Estimates, from a fitted model

Moreover, NiCl0.6Br1.4 (R-3m) has an ML-estimated bandgap of 2.68 electron volts.

Typical ML-estimated band-gap energy of Sr$_3$Ge$_3$H$_2$O$_{10}$: 5.2 eV

The ML-estimated band gap of CdIn$_2$Te$_{1.2}$Se$_{2.8}$ is of order 1.5 eV.

RT ML-estimated band gap of CrCa$_{0.05}$Ge$_{0.95}$Te$_3$ [No. 148]: 0.54 eV